A fitted model's guesses for known or invented materials (not calculations).

ML-HSE06 run on Ba2OTe (P4/nmm, No. 129), chlorine on the oxygen site (remark: further charges may be stable) finished: ε(+/0) − Ev = 2.6 eV
ML-r2SCAN+rVV10 run on Mg2Zn2TeO3 (C2, No. 5), (20-3) face finished: γ_surf = 0.9 J/m^2
ML-r2SCAN+U and HSE06 run on SrY2NiO5 (Immm, No. 71) finished: high-frequency relative permittivity = 4.0
ML-r2SCAN on a learned potential's paths run on PbHfO3 (P-1), Pb migration by the vacancy mechanism, charge: 2, path: the easiest finished: E_mig = 1.6 eV
ML-r2SCAN run on a-SiO2/a-HfO2 (oxide layer: 50% Cs + 50% In) (remark: a learned potential made the glass; this method failed a lab check; the HfO2 is largely crystalline) finished: ΔVt = -1.26 V
ML-r2SCAN with HSE06 band edges run on NaMgPO4 (P21/c), interstitial Na (remark: further charges may be stable) finished: ε(0/-) − Ev = 6.1 eV
ML-r2SCAN run on glassy Hf0.6Al0.33Si0.07O1.499N0.224 (remark: a learned potential made the glass) finished: total dielectric constant (electronic + ionic) = 16
ML-DD-RSH-CAM run on Mg3Sb2 (P-3m1), Li on Mg's site (remark: further charges may be stable) finished: ε(0/-) − Ev = 0.0 eV
ML-r2SCAN run on Y2MgOsO6 (P21/c, No. 14), (111) face finished: E_vac − E_VBM = 4.6 eV
ML-r2SCAN run on Mn4Be9Cr3Pd8 (P2, No. 3) finished: ΔEf = -0.3 eV/atom
ML-r2SCAN run on KSr2As2 (R-3m, No. 166), (01-18) face finished: workfunction = 2.7 eV
ML-HSE06+D3 run on ordered NiS0.2Se0.8 (R3m, No. 160) finished: ΔEf = -0.4 eV/atom